Machine-learning estimates, not calculations

{"compound": "diamond-cubic germanium", "space_group": "Fd-3m", "system": "complex formed by sulfur at a substitutional site and phosphorus at a substitutional site (SGe–PGe)", "method": "ML-predicted HSE06 hybrid DFT", "remark": "shallow levels aren't counted", "transition level above valence band (+1/-1) [eV]": 0.74}
{"compound": "alpha-quartz silicon dioxide", "space_group": "P3_221", "system": "complex formed by an oxygen monovacancy and a sodium dopant on a silicon site (VO–NaSi)", "method": "ML-HSE06 hybrid DFT", "binding energy (positive if they attract) (Na_Si(-1) + v_O(+2) → Na_Si–v_O(+1)) [eV]": 5.67}
{"compound": "InP", "space_group": "F-43m", "system": "Mo migration by the interstitial mechanism, zinc-blende, charge 0", "method": "ML-r2SCAN meta-GGA", "migration barrier [eV]": 1.12}
{"compound": "LaAlO3", "space_group": "R-3c", "system": "Br migration by the interstitial mechanism, rhombohedral, charge +3", "method": "ML-predicted HSE06 hybrid DFT", "migration barrier [eV]": 2.03}
{"compound": "monoclinic zirconium oxide", "system": "complex formed by a tin dopant on a zirconium site and an indium dopant on a zirconium site (SnZr–InZr)", "method": "ML-estimated HSE06 hybrid DFT", "binding energy (positive if they attract) (Fermi level at the conduction band's bottom) [eV]": -0.18}
{"compound": "4H-silicon carbide", "space_group": "P6_3mc", "system": "V_C-mediated Cl_C diffusion, q = -1", "method": "surrogate r2SCAN meta-GGA", "migration barrier [eV]": 3.92}
{"compound": "zinc blende gallium(III) phosphide", "space_group": "F-43m", "system": "complex formed by a chlorine interstitial defect and an aluminum dopant on a gallium site (Cl_i–Al_Ga)", "method": "estimated HSE06 hybrid DFT", "binding energy (positive if they attract) (Al_Ga(0) + Cl_i(+1) → Al_Ga–Cl_i(+1)) [eV]": 0.3}
{"compound": "rutile TiO2", "space_group": "P42/mnm", "system": "Mn on Ti's site next to interstitial H", "method": "ML-predicted HSE06 hybrid DFT", "remark": "shallow levels aren't counted", "transition level above valence band (+2/+1) [eV]": 0.81}
{"compound": "HfO2", "space_group": "Pca21", "system": "Mg on Hf's site next to P on Hf's site", "method": "surrogate HSE06 hybrid DFT", "binding energy (positive if they attract) (Mg_Hf(0) + P_Hf(+1) → Mg_Hf–P_Hf(+1)) [eV]": 1.18}
{"compound": "β-gallia", "system": "complex formed by a germanium dopant on a gallium site and a bromine dopant on an oxygen site (GeGa–BrO)", "method": "surrogate HSE06 hybrid DFT", "binding energy (positive if they attract) (Fermi level at the conduction band's bottom) [eV]": -0.48}
{"compound": "ceria (CeO2)", "space_group": "Fm-3m", "system": "vacancy of O next to interstitial Ce", "method": "ML-predicted HSE06 hybrid DFT", "remark": "shallow levels aren't counted", "transition level below conduction band (+5/+3) [eV]": 1.38}
{"compound": "rutile SnO2", "space_group": "P42/mnm", "system": "Cu on Sn's site next to Ge on Sn's site", "method": "estimated HSE06 hybrid DFT", "remark": "shallow levels aren't counted", "transition level below conduction band (0/-1) [eV]": 1.8}
{"compound": "sapphire (aluminium oxide)", "system": "complex formed by a scandium dopant on an aluminum site and a niobium dopant on an aluminum site (ScAl–NbAl)", "method": "ML-HSE06 hybrid DFT", "binding energy (positive if they attract) (between neutral defects) [eV]": 0.36}
{"compound": "C-type scandium(III) oxide", "system": "complex formed by a selenium dopant on an oxygen site and a manganese dopant on a scandium site (SeO–MnSc)", "method": "ML-HSE06 hybrid DFT", "remark": "shallow levels aren't counted", "transition level above valence band (0/-1) [eV]": 3.1}
{"compound": "h-boron nitride", "space_group": "P6_3/mmc", "system": "complex formed by a carbon interstitial defect and a rhenium dopant on a boron site (C_i–Re_B)", "method": "ML-predicted HSE06 hybrid DFT", "binding energy (positive if they attract) (Fermi level at mid-gap) [eV]": 3.11}
{"compound": "cubic indium sesquioxide", "system": "complex formed by a zirconium dopant on an indium site and a silver dopant on an indium site (ZrIn–AgIn)", "method": "ML-estimated HSE06 hybrid DFT", "binding energy (positive if they attract) (Ag_In(-2) + Zr_In(+1) → Ag_In–Zr_In(-1)) [eV]": 0.96}
{"compound": "ordered Hf0.5Zr0.5O2", "space_group": "Pc", "system": "complex formed by a cobalt interstitial defect and a beryllium dopant on a hafnium site (Co_i–Be_Hf), an ordered alloy", "method": "ML-predicted HSE06 hybrid DFT", "remark": "shallow levels aren't counted", "transition level above valence band (+3/+2) [eV]": 0.83}
{"compound": "quartz-type germanium oxide", "system": "complex formed by an iron interstitial defect and a cobalt interstitial defect (Fe_i–Co_i)", "method": "ML-estimated HSE06 hybrid DFT", "binding energy (positive if they attract) (Co_i(+2) + Fe_i(+2) → Co_i–Fe_i(+4)) [eV]": -1.98}
{"compound": "C", "space_group": "Fd-3m", "system": "Ge on C's site next to a vacancy of C", "method": "ML-estimated HSE06 hybrid DFT", "binding energy (positive if they attract) (Fermi level at the conduction band's bottom) [eV]": 8.46}
{"compound": "diamond cubic Si", "space_group": "Fd-3m", "system": "Se on Si's site next to interstitial H", "method": "ML-predicted HSE06 hybrid DFT", "binding energy (positive if they attract) (Se_Si(0) + H_i(+1) → Se_Si–H_i(+1)) [eV]": 1.77}
{"compound": "wurtzite aluminum nitride", "system": "complex formed by an aluminum monovacancy and an iron dopant on an aluminum site (VAl–FeAl)", "method": "ML-estimated HSE06 hybrid DFT", "binding energy (positive if they attract) (between neutral defects) [eV]": 0.27}
{"compound": "beta-Si3N4", "space_group": "P63/m", "system": "S on N's site next to Ti on Si's site", "method": "surrogate HSE06 hybrid DFT", "binding energy (positive if they attract) (S_N(-1) + Ti_Si(-2) → S_N–Ti_Si(-3)) [eV]": 0.1}
{"compound": "IGZO (InGaZnO4)", "space_group": "P2/m", "system": "complex formed by a zinc interstitial and a silver dopant on a zinc site (Zn_i–Ag_Zn), an ordered alloy", "method": "ML-HSE06 hybrid DFT", "remark": "shallow levels aren't counted", "transition level below conduction band (+2/+1) [eV]": 2.46}
{"compound": "hafnon (hafnium orthosilicate)", "system": "complex formed by a beryllium dopant on a hafnium site and a boron dopant on a silicon site (BeHf–BSi)", "method": "surrogate HSE06 hybrid DFT", "remark": "shallow levels aren't counted", "transition level below conduction band (+1/0) [eV]": 6.43}
{"compound": "fluorite-type cobalt disilicide", "space_group": "Fm-3m", "system": "V_Si-mediated Ga_Si diffusion", "method": "ML-r2SCAN meta-GGA", "migration barrier [eV]": 2.07}
{"compound": "2H-molybdenum(IV) sulfide", "system": "complex formed by a hydrogen interstitial defect and a strontium dopant on a molybdenum site (H_i–Sr_Mo)", "method": "ML-HSE06 hybrid DFT", "binding energy (positive if they attract) (Sr_Mo(0) + H_i(+1) → Sr_Mo–H_i(+1)) [eV]": 0.84}
{"compound": "disilicon dinitride oxide (Si2N2O)", "space_group": "Cmc2_1", "system": "complex formed by a carbon dopant on a nitrogen site and a barium dopant on a silicon site (CN–BaSi)", "method": "ML-predicted HSE06 hybrid DFT", "remark": "shallow levels aren't counted", "transition level above valence band (-1/-2) [eV]": 3.55}
{"compound": "rock salt magnesia", "system": "complex formed by a phosphorus dopant on a magnesium site and a carbon dopant on an oxygen site (PMg–CO)", "method": "ML-HSE06 hybrid DFT", "remark": "shallow levels aren't counted", "transition level below conduction band (+5/+3) [eV]": 5.29}